Surrogate-model predictions for possibly hypothetical materials

When NaMgWN3 (space group R-3m) (at 300 K) is calculated with ML-DFT-r2SCAN, the lattice thermal conductivity is 12.6 W/(m K).